Machine-learning estimates, not calculations

Within surrogate HSE06, the 0 state of the interstitial Ga atom in Ge (Fd-3m) (diamond-cubic) is found to have a long-range migration barrier of 0.88 eV.
Nb substituting for In paired with interstitial Cu in bixbyite In2O3 was studied in estimated HSE06 (remark: shallow levels aren't counted), where its (+3/+2) level measured from the valence band maximum equals 2.43 eV.
Within ML-estimated HSE06, one C atom in an interstitial position with W on the B sublattice as its nearest neighbour in bulk hexagonal BN (remark: shallow levels aren't counted) is found to have a ε(+2/+1) referenced to the valence band edge of 0.49 eV.
Interstitial Ta atoms [+1] in GaAs (F-43m) (zinc-blende) was studied in ML-predicted r2SCAN, where its migration barrier equals 1.58 eV.
Within ML-predicted HSE06, the Be_Ge-Ga_Ge pair in rutile GeO2 (P42/mnm) (remark: shallow levels aren't counted) is found to have a +1/0 level, VBM-referenced of 0.24 eV.
A complex of substitutional Ge on the Hf sublattice and Mg at a Hf site in hafnon (HfSiO4) was studied in ML-estimated HSE06, where its binding energy evaluated at mid-gap equals 0.16 eV.
Within surrogate HSE06, Si_int with charge 0 in TiO2 (rutile) is found to have a migration barrier of 1.08 eV.
Within surrogate HSE06, tungsten replacing a zinc atom next to a Na_i interstitial in zinc-blende ZnS is found to have a fixed-charge binding energy for W_Zn(-1) + Na_i(+1) → W_Zn–Na_i(0) of 0.75 eV.
B on Ga's site next to interstitial Ni in alpha-GaN was studied in ML-predicted HSE06 (remark: shallow levels aren't counted), where its ε(+2/+1) referenced to the valence band edge equals 1.06 eV.
Within ML-estimated HSE06, a nearest-neighbor pair of substitutional Nb on the Y sublattice and substitutional Fe on the Y sublattice in cubic Y2O3 is found to have a binding energy for Fe_Y(0) + Nb_Y(+2) → Fe_Y–Nb_Y(+2) of 0.29 eV.
The -1 state of vacancy-mediated P_O (V_O partner) in HfO2 (Pca21) (polar orthorhombic) was studied in ML-estimated r2SCAN, where its migration energy equals 3.05 eV.
An oxygen atom at an interstitial site beside calcium at an aluminum site in α-Al2O3 was studied in surrogate HSE06 (remark: shallow levels aren't counted), where its ε(-1/-3) above the valence band maximum equals 4.65 eV.
Within ML-predicted HSE06, Cu at a site normally held by Zr paired with a single Co interstitial at nearest-neighbour distance in monoclinic ZrO2 (remark: shallow levels aren't counted) is found to have a transition level above valence band (+1/0) of 1.7 eV.
The first-neighbour pair formed by the O_i defect and a single Ga atom replacing Cd in zinc-blende CdTe was studied in surrogate HSE06, where its stabilization energy of the pair in Ga_Cd(+1) + O_i(0) → Ga_Cd–O_i(+1) equals 0.2 eV.
P on the O site next to a F atom at an interstitial site in rutile SnO2 (P42/mnm) was studied in estimated HSE06, where its binding energy (positive if they attract) (between neutral defects) equals 2.11 eV.
Interstitial vanadium (V, which isn't a vacancy) next to interstitial vanadium (V, which isn't a vacancy) in diamond cubic Si (Fd-3m) was studied in surrogate HSE06, where its binding energy (Fermi energy at the valence band edge, energy cost of separating the pair) equals -0.17 eV.
Mobile interstitial Ti, q = +2 in InGaZnO4 (P2/m) (ordered crystalline) was studied in ML-predicted r2SCAN, where its hopping barrier for long-range diffusion equals 1.1 eV.
Within ML-r2SCAN, interstitially diffusing Be with charge 0 in rock-salt MgO is found to have a migration barrier of 1.54 eV.
Interstitial Pt with charge +2 in LaAlO3 (R-3c) (rhombohedral) was studied in ML-predicted r2SCAN, where its migration barrier equals 2.79 eV.
Within ML-predicted HSE06, the Te_O-O_i complex in α-quartz SiO2 (remark: shallow levels aren't counted) is found to have a location of ε(-1/-2) above the valence band edge of 5.27 eV.
The -3 state of interstitial N atoms in SrTiO3 (I4/mcm) (tetragonal) was studied in estimated HSE06, where its long-range migration barrier equals 1.62 eV.
Within surrogate r2SCAN, the Be_Au-V_Au pair in Au (fcc) is found to have a long-range migration barrier of 0.32 eV.
Within ML-estimated HSE06, one Cl atom in an interstitial position directly beside a single N atom replacing S in molybdenite (MoS2) (P63/mmc) is found to have a binding energy (positive if they attract) (Fermi level at the valence band's top) of 1.26 eV.
Migration of interstitial Cr in BeO (P63mc) (wurtzite, charge 0) was studied in surrogate r2SCAN, where its migration barrier equals 1.23 eV.